Surrogate-model predictions

The F_O–Lu_Ti complex in rutile TiO₂ [P4₂/mnm] was studied in estimated DFT-HSE06, where its complex binding energy (> 0 is attractive) for Fermi level in the middle of the gap equals 0.08 eV. Within surrogate DFT-HSE06, the La_Si–Zn_Hf complex in hafnon (HfSiO₄) is found to have a complex binding energy (> 0 is attractive) for La_Si′ + Zn_Hf′′ → (La_Si-Zn_Hf)′′′ of -0.18 eV. Within ML-predicted DFT-HSE06, the complex formed by a substitutional vanadium atom and a substitutional Zn atom in diamond cubic Si [Fd3̄m] is found to have a complex binding energy (> 0 is attractive) for vanadium_Si• + Zn_Si× → (vanadium_Si-Zn_Si)• of 1.01 eV. Within ML-estimated DFT-HSE06, Cl on As's site next to Y on B's site in cubic BAs [F-43m] is found to have a complex binding energy (> 0 is attractive) for Fermi level at the valence band maximum of 0.92 eV.